Rough figures, taken from calculations and perturbed at random.

At the approximate HSE level, the metastable transition level below conduction band (-1/-2) for the complex formed by a sodium-on-strontium substitution and an aluminum-on-titanium substitution (Na_Sr–Al_Ti) in tetragonal strontium titanate (I4/mcm) (remark: sensitive to the host's soft mode; the perfect host can distort, which the reference lacks) is 2.90 eV.
Property: metastable transition level below conduction band (+4/+3); system: the complex formed by a titanium-on-hafnium substitution and a sulfur-on-oxygen substitution (Ti_Hf–S_O) in baddeleyite-type hafnium oxide; approximate HSE value: about 3.11 eV.
Based on approximate HSE, the metastable transition level below conduction band (+3/+2) for the complex formed by a nitrogen-on-oxygen substitution and a gallium-on-germanium substitution (N_O–Ga_Ge) in rutile germanium dioxide (P42/mnm) (remark: Ga_Ge–N_O(+3) has rearranged away from the named sites) is estimated at 2.10 eV.
Note on a vacancy of Hf next to interstitial Li in monoclinic HfO2 (P21/c) (remark: the atom fills the vacancy): metastable transition level below conduction band (-2/-3) with approximate HSE is 4.24 eV.
Next is an aluminum-on-titanium substitution (Al_Ti) in tetragonal strontium titanate (remark: sensitive to the host's soft mode; the perfect host can distort, which the reference lacks), where approximate HSE puts the metastable transition level below conduction band (+1/0) at about 3.18 eV.
If approximate HSE is used for the complex formed by copper at an interstitial site and a boron-on-silicon substitution (Cu_i–B_Si) in alpha-quartz silica (remark: the host may rearrange around B_Si–Cu_i(-2)), the resulting metastable transition level below conduction band (-1/-2) is 1.79 eV.
Property: metastable transition level below conduction band (0/-1); system: the complex formed by hydrogen at an interstitial site and a titanium-on-hafnium substitution (H_i–Ti_Hf) in ordered Hf0.5Zr0.5O2 (Pc, alloy with ordered site occupancy); approximate HSE value: 1.01 eV.
